Approximate values from a learned model for known or invented materials:

When monoclinic Sc3AlP10Se21S(110) surface (C2/c) (from the bulk band edges) is calculated with ML-hybrid DFT (HSE06), the ionization potential (IP) is 6.12 eV. When rhombohedral Ba3Al8Cu (R3m) is calculated with ML-DFT (r2SCAN), the Drude plasma energy ħΩ_p is 3.76 eV. When amorphous Ge45Se49S6 is calculated with ML-r2SCAN with HSE06's shift (remark: a learned potential made the glass; this method failed a lab check), the estimated optical band gap (Tauc) is 1.11 eV. When the point defect V_Te in monoclinic Sr5TeS4 (C2/m) is calculated with ML-hybrid DFT (HSE06) (remark: further charges may be stable), the charge-state transition level (+/0) referenced to the VBM is 2.34 eV. When Na2HgSiTe4 (I-42m) (temperature: 300) is calculated with ML-r2SCAN+rVV10, the isotope-pure κph at T = 300 K, averaged over directions (BTE, r2SCAN) is 0.40 W/mK. When tetragonal CoIr2Pt4Cu (P4mm) is calculated with ML-DFT (r2SCAN), the formation energy from the elements is -0.05 eV atom⁻¹. We ran ML-r2SCAN+rVV10 on the Ba(110)–Ta2O5(100) interface (remark: this method failed a lab check) and found that its separation work is 1.60 J/m². We ran ML-DFT (r2SCAN) on triclinic LaCo2 (P1) and found that its estimated VBM–CBM gap is 0.00 eV. When amorphous Si22Ge14S64 is calculated with ML-r2SCAN+D3 (remark: a learned potential made the glass), the formation energy E_f is -0.50 eV atom⁻¹. When 1L-ZrS3 contacted by Co(0001) is calculated with ML-r2SCAN+rVV10 with HSE06 band edges (remark: this method failed a lab check), the Schottky barrier Φn is 0.16 eV. We ran ML-r2SCAN+U on cubic Sr2CoTaO6 (Fm-3m) and found that its me* is 0.69 m_0. When MgSiN2 (I-42d) is calculated with ML-DFT (r2SCAN), the ε∞ (r2SCAN) is 4.15.